Approximate values from a learned model (not calculations):

formula; symmetry; method; remark; result
NbSe2/HfS2 monolayer contact; -; ML-r2SCAN+rVV10 with HSE06 band edges; this method failed a lab check; n-SBH 0.83 eV
Dy(10-11) on a ScAlO3(100) substrate; -; ML-r2SCAN+rVV10 with HSE06 band edges; "this method failed a lab check; 4f levels left out"; n-SBH 1.64 eV
Ta0.61Ca0.39O0.822N0.729 glass; -; ML-r2SCAN+rVV10; a learned potential made the glass; energy of formation -2.31 eV/atom
In3GaO6; R3; ML-r2SCAN+rVV10; -; E_form -1.93 eV/atom